Estimated by a model fitted to DFT

With ML-HSE06, we obtain for a Cl interstitial paired with interstitial Na in diamond cubic Si [Fd-3m] an energy lowering upon pairing, Cl_i(0) + Na_i(+1) + e⁻ → Cl_i–Na_i(0) of 0.6 eV.

Calculations on B substituting for C and an extra F atom between lattice sites side by side in 4H-SiC with surrogate HSE06 (remark: shallow levels aren't counted) yield a +2/+1 thermodynamic level (from VBM) of 0.33 eV.